Machine-learning estimates, not calculations

[estimated HSE06] rock-salt MgO, As on Mg's site next to interstitial Mn (remark: shallow levels aren't counted): +5/+4 level, VBM-referenced = 1.25 eV
[surrogate r2SCAN] CdTe (space group F-43m), P migration by the interstitial mechanism, zinc-blende, charge +1: hopping barrier for long-range diffusion = 0.62 eV
[ML-estimated HSE06] Al2O3 (space group C2/m), N interstitial with charge +1, θ-phase: energy barrier for diffusion (excluding formation) = 1.8 eV
[estimated HSE06] B3 AlAs, W in place of one Al atom beside Si on the Al site (remark: shallow levels aren't counted): +3/+2 level below the conduction band minimum = 1.83 eV
[ML-estimated HSE06] bulk hexagonal BN, Hf on B's site next to N on B's site: pair binding energy (Hf_B(+1) + N_B(+1) → Hf_B–N_B(+2)) = -0.05 eV
[ML-estimated HSE06] bulk 2H-WSe2, Sb_W substitution beside a Fe_W substitution: binding energy for all-neutral constituents = 0.04 eV
[estimated HSE06] zinc-blende GaAs (space group F-43m), 1NN complex of the Re-on-Ga substitution with a single Te atom replacing As (remark: shallow levels aren't counted): transition level below conduction band (+2/+1) = 1.17 eV
[surrogate HSE06] monoclinic HfO2, interstitial Cr next to a single N interstitial: energy lowering upon pairing, Cr_i(+3) + N_i(+1) → Cr_i–N_i(+4) = -0.21 eV
[ML-estimated HSE06] wurtzite GaN, 1NN complex of a single Sn atom replacing Ga with the Sr-on-Ga substitution: neutral complex dissociation energy = 2.97 eV
[surrogate HSE06] Hf0.5Zr0.5O2 in hafnia's polar orthorhombic form, with Hf and Zr in alternate (001) planes, Mg atom occupying a Zr site beside Fe in place of one Hf atom (remark: shallow levels aren't counted): energy of the -1/-2 transition above the valence band top = 1.42 eV
[estimated HSE06] anatase TiO2, Te_O-Zn_Ti complex (remark: shallow levels aren't counted): CBM-referenced depth of ε(+6/+4) = 2.45 eV
[estimated HSE06] diamond-cubic Ge (space group Fd-3m), Mg on Ge's site next to interstitial Ni (remark: shallow levels aren't counted): ε(0/-1) referenced to the valence band edge = 0.03 eV
[surrogate HSE06] CaF2, Lu_Ca bound to a nearest-neighbour Ca vacancy in charge state -1, fluorite-type: migration barrier = 2.74 eV
[surrogate HSE06] ZnO, Ge substituting Zn and migrating via a Zn vacancy in charge state 0, wurtzite: hopping barrier for long-range diffusion = 1.78 eV
[estimated HSE06] zinc-blende ZnS, Sb on Zn's site next to Ta on Zn's site (remark: shallow levels aren't counted): thermodynamic +2/+1 level above the valence band = 1.93 eV
[ML-predicted HSE06] β-Si3N4, nearest-neighbor pair of a missing nitrogen atom and substitutional hafnium on the silicon sublattice (remark: shallow levels aren't counted): +3/+1 charge-state transition energy above the VBM = 0.44 eV
[ML-predicted HSE06] bixbyite yttrium oxide (space group Ia-3), interstitial vanadium diffusion, q = +5: migration barrier = 1.85 eV
[ML-HSE06] bixbyite In2O3, In atom at an interstitial site beside a Sb_In substitution: binding energy (attraction positive) for Sb_In(+2) + In_i(+1) + e⁻ → Sb_In–In_i(+2) = -0.24 eV
[ML-predicted HSE06] β-Ga2O3 (space group C2/m), complex of a Li interstitial and an O atom at an interstitial site (remark: shallow levels aren't counted): transition level for +1/-1 relative to the VBM = 2.61 eV
[surrogate HSE06] zinc-blende GaSb (space group F-43m), substitutional Cd on the Ga sublattice paired with substitutional Lu on the Ga sublattice: Fermi-level-dependent binding energy at mid-gap = -0.02 eV
[estimated HSE06] rutile GeO2 (space group P42/mnm), complex of an As_Ge substitution and sulfur in place of one oxygen atom: neutral complex dissociation energy = 0.2 eV
[estimated HSE06] orthorhombic Si2N2O, V_O defect as a nearest neighbour of Zn occupying one Si site: pair binding energy at total charge -1 = 2.42 eV
[ML-predicted hybrid DFT (HSE06)] zinc-blende InP (space group F-43m), interstitial Fe next to interstitial vanadium (V, which isn't a vacancy): binding energy ((Fe(i)–vanadium(i))^0 from Fe(i)^0 + vanadium(i)^0, positive means attraction) = 0.57 eV
[estimated HSE06] bulk 2H-MoS2, K_Mo-W_Mo complex: complex binding energy for total charge +1 = 0.13 eV
[estimated HSE06] monoclinic ZrO2, C_O-K_i complex: pair binding energy for a Fermi level at the host's own trapped hole's level = -0.65 eV
[ML-HSE06] hafnon (HfSiO4), Nb substituting for Hf as a nearest neighbour of one Sc atom in place of a host Si atom: binding energy of the pair in charge state +1 = 0.4 eV
[estimated HSE06] Cu2O, -1 state of N in interstitial configuration, cuprite: kinetic barrier to long-range diffusion = 1.11 eV
[ML-predicted HSE06] rhombohedral LaAlO3 (space group R-3c), F substituting for O paired with Sc on the La site: energy gain upon F_O(+1) + Sc_La(+1) → F_O–Sc_La(+2) = 0.01 eV
[ML-HSE06] 3C-SiC, lithium atom at an interstitial site beside gold on the carbon site: energy released by the reaction Au_C(-3) + Li_i(+1) → Au_C–Li_i(-2) = 2.18 eV
[ML-HSE06] bulk 2H-WS2, first-neighbour pair formed by Ge occupying one W site and the Nb_W substitutional defect (remark: shallow levels aren't counted): depth of the -1/-2 level below the CBM = 0.78 eV
[ML-predicted HSE06] diamond, H interstitial and B substituting for C side by side (remark: shallow levels aren't counted): ε(-1/-2) above the valence band maximum = 5.05 eV
[estimated HSE06] wurtzite AlN, one P atom in place of a host Al atom next to Li occupying one Al site (remark: shallow levels aren't counted): ε(+1/0) referenced to the valence band edge = 0.96 eV